ML estimates (not simulated directly)

With ML-r²SCAN+rVV10, we obtain for a film of bcc Nb(110) on orthorhombic CoGe2(201) (remark: this method failed a lab check) a work of separation of 3.81 J/m².
Calculations on a film of cubic LaSn3(100) on cubic NbC(100) with ML-r²SCAN+rVV10 (remark: this method failed a lab check) yield a work of separation of 1.46 J/m².
Calculations on a film of antifluorite Na2Te(111) on cubic ZnS(110) with ML-r²SCAN+rVV10 (remark: this method failed a lab check) yield a work of separation of 0.30 J/m².
Calculations on P21/m Ir4Si5(001) on I-42d SiO2(100) with ML-r²SCAN+rVV10 (remark: this method failed a lab check) yield a work of separation of 2.45 J/m².
With ML-r²SCAN+rVV10, we obtain for a film of rhombohedral Ni3S2(10-11) on cubic GaSb(100) (remark: this method failed a lab check) a work of separation of 1.06 J/m².
With ML-r²SCAN+rVV10, we obtain for a film of monoclinic CuAl(001) on cubic ScPdSb(110) (remark: this method failed a lab check) a work of separation of 2.20 J/m².
Calculations on a film of B2 ErMg(111) on monoclinic ScAl3N4(010) [wurtzite (11-20)] with ML-r²SCAN+rVV10 (remark: this method failed a lab check) yield a work of separation of 2.09 J/m².
With ML-r²SCAN+rVV10, we obtain for a film of α-Al(100) on orthorhombic Sr2Nb2O7(010) (remark: this method failed a lab check) a work of separation of 0.86 J/m².
Calculations on a film of hexagonal NbN(10-10) on hexagonal K3As(10-10), fit 2 with ML-r²SCAN+rVV10 (remark: this method failed a lab check) yield a work of separation of 0.66 J/m².
Calculations on a film of tetragonal PbTiO3(100) on zinc-blende ZnTe(111)B with ML-r²SCAN+rVV10 (remark: this method failed a lab check) yield a work of separation of 0.92 J/m².
Calculations on Fm-3m Al(111) on C2/m HfAs2(20-1) with ML-r²SCAN+rVV10 (remark: this method failed a lab check) yield a work of separation of 1.51 J/m².
Calculations on a film of monoclinic HfS3(001) on trigonal SrZn2As2(10-11) with ML-r²SCAN+rVV10 (remark: this method failed a lab check) yield a work of separation of 0.42 J/m².
With ML-r²SCAN+rVV10, we obtain for a film of bcc Nb(100) on cubic BAs(110) (remark: this method failed a lab check) a work of separation of 3.14 J/m².
With ML-r²SCAN+rVV10, we obtain for P63mc MgTe(10-10) on Fm-3m K2PdCl6(100) (remark: this method failed a lab check) a work of separation of 0.34 J/m².
With ML-r²SCAN+rVV10, we obtain for P42/mnm TaO2(110) on F-43m BN(110), fit 2 (remark: this method failed a lab check) a work of separation of 1.17 J/m².
With ML-r²SCAN+rVV10, we obtain for a film of cubic CaO(100) on tetragonal InGaSb2(100) [zincblende (110)] (remark: this method failed a lab check) a work of separation of 0.38 J/m².
With ML-r²SCAN+rVV10, we obtain for Pnma SrCO3(001) on P63/mmc Ta2AlC(0001) (remark: this method failed a lab check) a work of separation of 1.23 J/m².
With ML-r²SCAN+rVV10, we obtain for a film of antiperovskite Ti3InN(100) on fcc Au(111), fit 3 (remark: this method failed a lab check) a work of separation of 3.06 J/m².
With ML-r²SCAN+rVV10, we obtain for a film of A15 Nb3Au(100) on cubic InP(110) (remark: this method failed a lab check) a work of separation of 2.71 J/m².
With ML-r²SCAN+rVV10, we obtain for a film of L21 Co2FeGa(111) on rhombohedral YOF(0001) (remark: this method failed a lab check) a work of separation of 0.67 J/m².
With ML-r²SCAN+rVV10, we obtain for a film of tetragonal Cu2ZnGeS4(001) on cubic BN(110), fit 2 (remark: this method failed a lab check) a work of separation of 0.48 J/m².
With ML-r²SCAN+rVV10, we obtain for Pbca PdS2(001) on F-43m CdSe(110) (remark: this method failed a lab check) a work of separation of 0.29 J/m².
Calculations on a film of tetragonal BaTe2(101) on monoclinic TiS3(001) with ML-r²SCAN+rVV10 (remark: this method failed a lab check) yield a work of separation of 0.37 J/m².
With ML-r²SCAN+rVV10, we obtain for I-4 Ni3P(110) on Pn-3m Cu2O(110) (remark: this method failed a lab check) a work of separation of 1.95 J/m².